MgYAgSe3 (space group P21/m) was studied in ML-r2SCAN+rVV10, where its electron effective mass equals 0.5 m₀.

P3121 BeF2(10-11) on I4/mmm Bi2O2Se(101), fit 2 was studied in ML-r2SCAN+rVV10 with HSE06 band edges, where its valence band lineup (BeF₂ measured from Bi₂O₂Se) equals -6.1 eV.

rhombohedral calcium fluosilicate (CaSiF₆) (space group R-3m, no. 166) was studied in ML-hybrid DFT (HSE06), where its optical permittivity ε_opt equals 2.0.

Within ML-DFT (r2SCAN), hexagonal SrPd₃Au₂ (space group P6/mmm, no. 191) is found to have an ωp of 4.2 eV.